ML estimates (not first-principles results):

formula, symmetry, system, method, remark, result
GaAg19Li4Br24, P3m1, -, ML-r2SCAN+rVV10, -, effective mass of electrons 0.39 m_e
AlCuTe2, Pmc2_1, -, ML-r2SCAN and r2SCAN+rVV10, -, low-frequency dielectric constant 10.0
ilmenite-type MnZnO3, -, -, ML-r2SCAN+U, -, hole mass 2.81 m_e
LiSiON, Pca2_1, (010) surface, an ML model of the study of adsorption in HSE06+D4 (starting from r2SCAN's structures), -, ΔE_ads(OH) at the HSE06-D4 level 1.72 eV
TiSi2Ge2PtO12, C2/c, "(111) surface, from the bulk band edges", ML-r²SCAN, -, valence band maximum below the vacuum level 7.41 eV
Ta3Y in contact with a-Al2O3, -, -, ML-r²SCAN, a learned potential made the glass; this method failed a lab check, effective work function 3.45 eV
pyrochlore Ru2Tm2O7, -, -, ML-r²SCAN, -, G-modulus 102 GPa
InAlCa8Si, P-1, (10-1) surface, ML-r²SCAN, -, WF 2.73 eV